Estimated by a model fitted to DFT

{"formula": "diamond cubic Si", "case": "complex formed by a substitutional Bi dopant and vanadium at an interstitial site", "xc": "ML-DFT-HSE06", "remark": "shallow levels aren't counted", "donor ionization energy (0/+1) [eV]": 0.33}